La2SbTe2 [P63/mmc] / ML-r2SCAN+rVV10 / reflectance (λ = 633 nm) 29 %
ZrMo2Ti4 [I4/mmm] / ML-r2SCAN meta-GGA / reflectance (λ = 633 nm) 58 %
Sc2Zr2VB6 [Cmmm] / ML-r2SCAN meta-GGA / reflectance (λ = 633 nm) 47 %
NbCoW4 [P4/mmm] / ML-r2SCAN meta-GGA / reflectance (λ = 633 nm) 59 %
Ca3Ag9Ga2 [Immm] / ML-r2SCAN meta-GGA / reflectance (λ = 633 nm) 78 %
Rh3Mo2 [I-43m] / ML-r2SCAN meta-GGA / reflectance (λ = 633 nm) 68 %
NiRhSe4 [P21/c] / ML-r2SCAN+rVV10 / reflectance (λ = 633 nm) 47 %
BaMgZn2In2 [C222] / ML-r2SCAN meta-GGA / reflectance (λ = 633 nm) 62 %
Ta3Ti4Sn8S12 [Amm2] / ML-r2SCAN meta-GGA / reflectance (λ = 633 nm) 52 %
CaSrRh [P-62m] / ML-r2SCAN meta-GGA / reflectance (λ = 633 nm) 52 %
Sc2RhAs [P21/m] / ML-r2SCAN meta-GGA / reflectance (λ = 633 nm) 49 %
Sc16ZnGa3Ni12 [P4/mmm] / ML-r2SCAN meta-GGA / reflectance (λ = 633 nm) 36 %
SrPdSb2 [Cmcm] / ML-r2SCAN+rVV10 / reflectance (λ = 633 nm) 50 %
Hf3Zr10Ti2 [P63/mmc] / ML-r2SCAN meta-GGA / reflectance (λ = 633 nm) 59 %
Ca2AgAu3Ge4 [P-4m2] / ML-r2SCAN meta-GGA / reflectance (λ = 633 nm) 60 %
U4RhIn [F-43m] / ML-r2SCAN meta-GGA / reflectance (λ = 633 nm) 65 %
VPtIrSb [F-43m] / ML-r2SCAN meta-GGA / reflectance (λ = 633 nm) 48 %
WRhP2 [P63/mmc] / ML-r2SCAN meta-GGA / reflectance (λ = 633 nm) 48 %
Mg12IrIn6 [R-3] / ML-r2SCAN meta-GGA / reflectance (λ = 633 nm) 77 %
CaMg6Zn6 [Immm] / ML-r2SCAN meta-GGA / reflectance (λ = 633 nm) 80 %
SrSi8NiP2Ir3Pt6 [I-4m2] / ML-r2SCAN meta-GGA / reflectance (λ = 633 nm) 45 %
Ni4Pt3 [R3] / ML-r2SCAN meta-GGA / reflectance (λ = 633 nm) 71 %
NiAu2Ga [Pnma] / ML-r2SCAN meta-GGA / reflectance (λ = 633 nm) 60 %
La3Ag2Zn [P4/mmm] / ML-r2SCAN meta-GGA / reflectance (λ = 633 nm) 57 %